Estimates for ideal, clean interfaces

crystal, method, work of interfacial separation [J/m²]
cubic ZrRu(100) deposited on monoclinic ZrTe3(001), ML-estimated r2SCAN+rVV10, 2.68